Rough figures, taken from calculations and perturbed at random

## HZO (space group Pc), F_O-La_Hf complex, ordered alloy
approximate HSE06 results
E(0/+1) - E_VBM: 0.58 eV

## α-Al2O3 (space group R-3c), Ga on Al's site next to interstitial O
approximate HSE06 results
remark: some electrons of Ga_Al–O_i(-4) may be the host's own; Ga_Al–O_i(-4) may not be converged
E(−4/−2) - E_VBM: 6.96 eV

## 4H-silicon carbide, Be_Si-Ga_Si complex
approximate HSE06 results
E(−3/−2) - E_VBM: 1.62 eV

## low quartz (silica), As_Si-Mg_Si complex
approximate HSE06 results
remark: As_Si–Mg_Si(-3) has rearranged away from the named sites; the host may rearrange around As_Si–Mg_Si(-3); As_Si–Mg_Si(-3) may not be converged
E(−3/−1) - E_VBM: 6.93 eV

## monoclinic hafnium oxide (space group P2₁/c), Mg_Hf-Nb_Hf complex
approximate HSE06 results
remark: the host may rearrange around Mg_Hf–Nb_Hf(+1)
E(−1/+1) - E_VBM: 1.4 eV